These calculated values have been blurred a little, so none is exact.

Method: approximate hybrid DFT (HSE06); property: E$_{bind}$ (neutral pair from neutral constituents, energy cost of separating the pair); structure: Al incorporated on the Zn sublattice complexed with a Zn vacancy in zinc blende ZnTe; value: about 2.84 eV.
The valence band offset of the film with respect to the substrate obtained with approximate r²SCAN+rVV10 with HSE06 band edges for AlGaN$_{2}$(010) (Pmc2$_{1}$) [wurtzite (10-10)] on a BN(0001) (P6$_{3}$/mmc) substrate is 0.61 eV.
Q: What is the approximate DFT (r2SCAN) monovacancy formation energy for the Ga–vacancy pair moving on the Nb sublattice in bcc Nb? A: 2.74 eV.
This section concerns Al- or Ga-site In at the Al$_{0.25}$Ga$_{0.75}$N-on-GaN(0001) interface (2.85×10¹⁴ per cm²), whose energy of segregation to the interface from within Al$_{0.25}$Ga$_{0.75}$N in approximate DFT (r2SCAN) is about 0.04 eV.
When the Ge–vacancy pair moving on the C sublattice in diamond-cubic C (charge state -2) is treated with approximate hybrid DFT (HSE06), the migration energy (E$_{m}$) for three-dimensional transport is about 7.97 eV.
Approximate hybrid DFT (HSE06) E$_{CBM}$ - E(0/-) for Fe on Ga's site next to S on O's site in beta-Ga2O3 (C2/m): about 0.6 eV.
